Source of all values: a machine-learned model estimating the named method's output, not calculations or measurements. Some random noise has been added.

With exchange and correlation described by ML-HSE06, the sequential binding energy (energy with which the preformed neutral cluster holds one further neutral interstitial) for a vacant site bordered by two Se in substitutional positions in diamond cubic Si (Fd-3m) with a single zinc interstitial attached is 3.82 eV.
The ML-HSE06 functional places the E_b for neutral defects (isolated defects minus complex) for platinum in an interstitial position neighboring titanium in an interstitial position (Pt_i–Ti_i) in Ge at 0.98 eV.
In this work, the binding energy (energy cost of separating the pair) for neutral pair from neutral constituents for S_Si–Nb_Si in Si at the ML-HSE06 level is 2.2 eV.
The ML-HSE06 data give the binding energy (energy cost of separating the pair) for neutral defects for a Cl_i-Ti_i pair in diamond-cubic Ge (Fd-3m, #227) as 0.68 eV.
